Surrogate-model predictions

- baddeleyite-type HfO2, Sn(Hf)-Fe(Hf) pair: ML-estimated HSE06 hybrid DFT binding energy (energy cost of separating the pair) for Fe(Hf)[-2] + Sn(Hf)[0] ⇌ (Fe(Hf)-Sn(Hf))[-2] 0.08 eV
- 3C-SiC (space group F-43m), Ta hopping between interstitial positions, +5 charge state: ML-estimated HSE06 hybrid DFT migration barrier 3 eV
- wurtzite AlN (space group P63mc), Lu on Al's site next to Nb on Al's site: surrogate HSE06 hybrid DFT (remark: shallow levels aren't counted) (-1/-2) double acceptor level above the valence band 5.5 eV
- monoclinic ZrO2 (space group P2_1/c), Be(i)-Mo(Zr) pair: estimated HSE06 hybrid DFT binding energy (energy cost of separating the pair) for Mo(Zr)[0] + Be(i)[+2] ⇌ (Mo(Zr)-Be(i))[+2] 0.27 eV
- low quartz (SiO2), Na(i)-Nb(Si) pair: surrogate HSE06 hybrid DFT (remark: shallow levels aren't counted) (0/-2) transition level above the valence band 7.38 eV
- β-Ga2O3 (space group C2/m), H(i)-Ti(Ga) pair: ML-HSE06 hybrid DFT binding energy (energy cost of separating the pair) for Ti(Ga)[+1] + H(i)[+1] ⇌ (Ti(Ga)-H(i))[+2] -0.39 eV
- diamond cubic Si (space group Fd-3m), interstitial Na next to interstitial Si: estimated HSE06 hybrid DFT binding energy (energy cost of separating the pair) for Na(i)[+1] + Si(i)[-1] ⇌ (Na(i)-Si(i))[0] 1.01 eV
- GaN, vanadium interstitial paired with substitutional Ge on the Ga site: estimated HSE06 hybrid DFT binding energy (energy cost of separating the pair) for Ge(Ga)[+1] + vanadium(i)[+3] ⇌ (Ge(Ga)-vanadium(i))[+4] -1.47 eV